# Values estimated by a neural network for possibly hypothetical materials

[ML-r²SCAN with HSE06's shift] amorphous Zr76Hf15Si9 oxynitride with 73% N (remark: a learned potential made the glass; this method failed a lab check): estimated optical band gap Eg from the Tauc plot = 2.82 eV
[ML-DFT-r2SCAN] trigonal MnZnGe₄F₁₂ (P-3) (remark: without LO-TO splitting): top zone-centre optical mode = 557 cm^-1
[ML-r²SCAN+rVV10 with HSE06 band edges] CuAu (101)–WO₃ (010) interface: n-type Schottky barrier height = 0.09 eV
[ML-DFT-r2SCAN] orthorhombic LiSn₂O₃(OH)₃ (Pmn2₁): ε_elec from r2SCAN = 3.29
[ML-DFT-r2SCAN] La₂O₃-doped SiO₂ glass (9.3 mol% La₂O₃) (remark: a learned potential made the glass): formation energy per atom = -3.05 eV/atom
[ML-DFT-r2SCAN] (110)-oriented orthorhombic BaRu₃Sn₆ surface (Cmcm): work function = 3.56 eV
[an ML model of the study of a defect (r²SCAN, against HSE06's band edges)] cubic AlGa₇As₈ (F-43m), Oᵢ (remark: further charges may be stable): defect formation energy (DFE) with EF at the center of the band gap, under defect-favoring growth conditions = 3.09 eV
[ML-HSE06 + spin-orbit coupling] AlAsP (P content 31.25%)/GaAsP (P content 50%) interface on a (001) GaAs₀.₇₅Sb₀.₂₅ substrate (remark: this method failed a lab check): band offset VBM(AlAs₀.₆₈₇₅P₀.₃₁₂₅) − VBM(GaAs₀.₅P₀.₅) = -0.54 eV